Approximate values from a learned model for materials that may not exist (not first-principles results).

compound & symmetry & case & functional & result \\
\hline
Y$_6$Ti$_2$InSe$_7$S$_3$ & C2/m & - & ML-DFT (r2SCAN) & reflectance (450 nm) 25.6 % \\
Sc$_2$BiP & P6$_3$/mmc & - & ML-r2SCAN+rVV10 & formation energy with spin-orbit coupling -1.27 eV/atom \\
Mg4CoSm & Pmmm & - & ML-DFT (r2SCAN) & mean interband ε2 from 800 to 2500 nm 42.0 \\
BaSrZn$_2$Si$_2$ & Pmmm & - & ML-DFT (r2SCAN) & reflectance (550 nm) 40.7 % \\
Sr$_3$MgZrTiZn$_8$ & Cmmm & - & ML-DFT (r2SCAN) & permittivity at 633 nm (ε2) 18.5 \\
Rb3Y2(AsO4)3 & Ia-3d & - & ML-r2SCAN+U & transverse sound speed 3.02 km/s \\
GaAs0.125Sb0.875/In0.4375Al0.1875Ga0.375As0.875P0.125 on GaSb(001) & - & - & ML-HSE06+SOC & estimated second layer's gap 0.489 eV \\
Pd$_2$Zn & I4/mmm & neutral vacant Zn site, Zn-rich conditions & ML-DFT (r2SCAN) & unrelaxed formation energy 2.46 eV \\
ordered Hf$_{1.5}$Zr$_{0.5}$Au & P4/mmm & - & ML-DFT (r2SCAN) & interband ε2 (1 eV) 41.1 \\
CoBi2SnO6 & P1 & - & ML-r2SCAN+U shifted to the HSE06 gap & refractive index at long wavelengths 2.28 \\
CrHfPt$_4$ & Pmmm & - & ML-DFT (r2SCAN) & formation energy with spin-orbit coupling -0.76 eV/atom \\
Hf$_4$TaN$_5$ & I4/m & - & ML-DFT (r2SCAN) & transverse sound speed 3.39 km/s \\